crystal & symmetry & case & functional & remark & result \\
\hline
Cu$_3$Sn(100) on WC(11-20) & - & - & ML-r2SCAN+rVV10 & this method failed a lab check & work of separation 3.2 J/m² \\
Ti$_3$SiC$_2$/BeTe(001) stack & - & - & ML-r2SCAN with HSE06 band edges & this method failed a lab check & electron barrier 1.3 eV \\
amorphous silicon aluminum oxynitride (Si$_{0.69}$Al$_{0.31}$O$_{1.187}$N$_{0.439}$) & - & - & an ML model of a learned potential & - & density 2.6 g/cm³ \\
NaLiB$_{12}$C$_2$ & Pccn & neutral point defect V$_\text{Na}$, μ_Na at the Na-rich limit & ML-r2SCAN meta-GGA & - & formation energy 1.8 eV \\
Mn2RuCr & F-43m & Mn and Ru on each other's sites, charge: 0 & ML-r2SCAN meta-GGA & - & energy to exchange two nearby atoms -0.1 eV \\
CdAlSbS & R3m & migration of the Cd interstitial, ion charge: 2, path: the easiest & ML-HSE06 on a learned potential's paths & - & migration barrier 0.3 eV \\
Cs2RhP3O10 & P21/c & - & ML-r2SCAN meta-GGA & - & predicted band gap 2.5 eV \\
Sr2YCu2BS6 & P-1 & - & ML-r2SCAN+rVV10 & - & hole mass 1.6 m_e \\
HfRh$_3$/α-Ga$_2$O$_3$(0001) stack & - & - & ML-r2SCAN meta-GGA & - & interface energy 0.2 J/m² \\
MgZr3Ir4 & R-3m & (11-20) surface & ML-r2SCAN meta-GGA & - & work function 4.1 eV \\
La$_2$Pt$_4$ZnAs$_3$ & P-4m2 & - & ML-r2SCAN meta-GGA & - & plasma frequency 3.7 eV \\
ZrHfAuF & P-3m1 & - & ML-r2SCAN, quasi-harmonic to first order & - & mean linear thermal expansion at 300 K by r2SCAN 11 10⁻⁶/K \\
TiN(100) on triclinic HfZrO$_4$(001) [baddeleyite (001)] & - & - & ML-r2SCAN+rVV10 & this method failed a lab check & work of separation 2.0 J/m² \\
amorphous SiO2/HfO2 with an oxide layer of 75% Ge and 25% Ti & - & - & ML-r2SCAN meta-GGA & a learned potential made the glass; this method failed a lab check; the HfO2 is largely crystalline & threshold shift -0.07 V \\
amorphous Si68Mo32 oxide & - & - & ML-r2SCAN+rVV10 & a learned potential made the glass & density 3.1 g/cm³ \\
La2Sn5 on Si(111), with segregated W & - & - & ML-r2SCAN with HSE06 band edges & this method failed a lab check & electron barrier 0.5 eV \\
Rb2CeCl6(10-10) surface & P-3m1 & from the bulk band edges & ML-HSE06 hybrid DFT & - & ionization potential 7.6 eV \\
GeSi$_9$ (123) surface & I-4 & - & ML-r2SCAN meta-GGA & - & ionization potential 5.1 eV \\
a-Y$_{0.61}$Ta$_{0.36}$Nb$_{0.03}$O$_{1.89}$ & - & - & ML-r2SCAN with HSE06's shift & a learned potential made the glass; this method failed a lab check & predicted Tauc gap 4.9 eV \\
BOF & Cm & - & ML-r2SCAN+rVV10 & - & shear modulus 14 GPa \\
TlDyS$_2$ & R-3m & at 300 kelvin & ML-r2SCAN+rVV10 & - & isotopically pure lattice thermal conductivity 2.0 W/(m K) \\
Na$_{0.5}$Ag$_{0.5}$NbO$_3$/K$_{0.5}$Ag$_{0.5}$NbO$_3$ on a (001) K$_{0.5}$Ag$_{0.5}$NbO$_3$ substrate & - & - & an ML model of a dielectric-dependent hybrid+SOC & this method failed a lab check & electron barrier from the first layer into the second -0.1 eV \\
a-Si$_{0.39}$La$_{0.37}$Ta$_{0.24}$O$_{1.94}$ & - & - & ML-HSE06 hybrid DFT & a learned potential made the glass & predicted gap with tail states 5.4 eV \\
MgV2O6 & C2/m & Nb on V's site & ML-r2SCAN with HSE06 band edges & further charges may be stable & transition level above valence band (0/-1) 4.0 eV \\
Sr$_2$Y$_2$MgCu$_4$Se$_8$ & P1 & neutral point defect V$_\text{Se}$, μ_Se at the Se-rich limit & ML-r2SCAN meta-GGA & - & formation energy 3.4 eV \\
Sr$_3$Th$_2$ZrP$_6$ & C2/m & - & ML-r2SCAN meta-GGA & - & hole mass 0.5 m_e \\
Y$_4$Ge$_3$S$_{12}$ (10-14) surface & R3c & from the bulk band edges & ML-r2SCAN meta-GGA & - & ionization potential 6.5 eV \\
CuBe$_2$AlSe$_4$ & I-42m & - & ML-r2SCAN meta-GGA & - & static dielectric constant 8 \\
Ba3TbAg4 & Pm & - & ML-r2SCAN meta-GGA & - & formation energy -0.2 eV per atom \\
LiTaTeO$_6$ & P-31c & - & ML-r2SCAN, quasi-harmonic to first order & - & mean linear thermal expansion at 300 K by r2SCAN 13 10⁻⁶/K \\
Ga$_2$AsP & R3m & point defect Ca$_\text{Ga}$ & ML-DD-RSH-CAM & further charges may be stable & transition level above valence band (0/-1) 0.1 eV \\
BaVTeO$_6$ & P-31c & at 300 kelvin & ML-r2SCAN meta-GGA & - & isotopically pure lattice thermal conductivity 4 W/(m K) \\